{"formula": "intermetallic Sr2Pd4AuSn3", "sg": "P-4m2, no. 115", "xc": "ML-r²SCAN", "permittivity at 633 nm (ε1)": -9}
{"formula": "ordered K0.5Rb1.5O", "sg": "Ibam, no. 72", "xc": "ML-r2SCAN shifted to the HSE06 gap", "refractive index at 589 nm (along c)": 1.8}
{"formula": "RbMgBr3 (rubidium magnesium bromide)", "sg": "P6_3/mmc, no. 194", "xc": "ML-r2SCAN + spin-orbit coupling", "conduction spin splitting coefficient α [eV Å]": 0.000}
{"formula": "sulfur(VI) oxide (SO3)", "sg": "P-42_1m, no. 113", "xc": "ML-GW (G0W0 from r2SCAN)", "predicted least direct gap with spin-orbit coupling [eV]": 9.0}